Estimates from a network trained on simulations for possibly hypothetical materials (not simulated directly):

ML-DFT (r2SCAN) predicts that ScPd8Ga2 (C2/m) has a plasma frequency of 3.98 eV.